Surrogate-model predictions

| Crystal | Symmetry | System | Method | Remark | Result |
|---|---|---|---|---|---|
| β-Ga2O3 | - | S on O's site next to Sr on Ga's site | estimated HSE06 | - | binding energy for E_F pinned at the conduction band's bottom -0.13 eV |
| tetragonal SrTiO3 | - | complex of the Hf_Ti substitutional defect and one H atom in an interstitial position at nearest-neighbour separation | surrogate HSE06 | - | defect-pair binding energy for Hf_Ti(0) + H_i(+1) → Hf_Ti–H_i(+1) -0.16 eV |
| bixbyite Sc2O3 | - | complex of substitutional B on the Sc sublattice and Ge at a Sc site | ML-estimated HSE06 | - | energy gain upon B_Sc(+2) + Ge_Sc(+1) → B_Sc–Ge_Sc(+3) 0.28 eV |
| HfSiO4 | I41/amd | substitutional Sr on the Hf site next to one W atom in place of a host Si atom | surrogate HSE06 | - | pair binding energy (Sr_Hf(-2) + W_Si(+2) → Sr_Hf–W_Si(0)) 1.58 eV |
| zinc-blende GaP | - | substitutional Ba on the Ga sublattice paired with a Ba atom occupying a Ga site | surrogate HSE06 | shallow levels aren't counted | -1/-2 level, VBM-referenced 0.97 eV |
| In0.5Ga0.5As, with In and Ga in alternate (001) planes (the real alloy is mostly random) | - | complex of calcium in place of one gallium atom and an extra, interstitial fluorine atom | ML-HSE06 | - | binding energy (positive if they attract) (Ca_Ga(-1) + F_i(+1) → Ca_Ga–F_i(0)) 0.66 eV |
| B4 ZnO | - | Co interstitial paired with interstitial H | ML-estimated HSE06 | - | binding energy associated with Co_i(+2) + H_i(+1) → Co_i–H_i(+3) -0.87 eV |
| cubic BN | - | Mg_B-Sn_B complex | surrogate HSE06 | shallow levels aren't counted | location of ε(0/-2) above the valence band edge 5.6 eV |